# Learned estimates of DFT results for materials that may not exist (not first-principles results)

ML-r²SCAN run on Hg2Zn [I4/mmm, No. 139], (110)-oriented surface finished: tensile surface stress averaged over directions = 0.99 N/m
ML-r²SCAN run on Hf2GeSn [P21/m, No. 11], (10-1)-oriented surface finished: tensile surface stress averaged over directions = 2.38 N/m
ML-r²SCAN run on WNbCo2 [P4/mmm], (101) surface finished: tensile surface stress averaged over directions = 2.62 N/m
ML-r²SCAN run on Ti2Ir [I4/mcm], (110) surface finished: tensile surface stress averaged over directions = 1.19 N/m
ML-r²SCAN run on FeV4 [Immm, No. 71], (110)-oriented surface finished: tensile surface stress averaged over directions = 1.49 N/m
ML-r²SCAN run on RuSi [P-6m2], (0001) surface finished: tensile surface stress averaged over directions = 1.48 N/m
ML-r²SCAN run on Sc6InS4 [Cmcm, No. 63], (100)-oriented surface finished: tensile surface stress averaged over directions = 0.61 N/m
ML-r²SCAN run on SrIrZn9 [P63/mmc], (0001) surface finished: tensile surface stress averaged over directions = 0.94 N/m
ML-r²SCAN run on Yb3Ge [P42/n, No. 86], (221)-oriented surface finished: tensile surface stress averaged over directions = 0.53 N/m
ML-r²SCAN run on YNi2P2 [I4/mmm, No. 139], (112)-oriented surface finished: tensile surface stress averaged over directions = 1.82 N/m
ML-r²SCAN+rVV10 run on Mg2TeSe [I-42d, No. 122], (110)-oriented surface finished: tensile surface stress averaged over directions = 0.17 N/m
ML-r²SCAN run on Sb2PdMg2 [C2/m, No. 12], (100)-oriented surface finished: tensile surface stress averaged over directions = 0.60 N/m
ML-r²SCAN run on CdSnF6 [R-3, No. 148], (01-12)-oriented surface finished: tensile surface stress averaged over directions = 0.28 N/m
ML-r²SCAN run on Ba2SrY2O6 [P-1], (11-1) surface finished: tensile surface stress averaged over directions = 0.98 N/m
ML-r²SCAN run on InAlF6 [R-3, No. 148], (11-20)-oriented surface finished: tensile surface stress averaged over directions = -0.06 N/m
ML-r²SCAN run on Ru2GaSn [Fm-3m], (331) surface finished: tensile surface stress averaged over directions = 2.94 N/m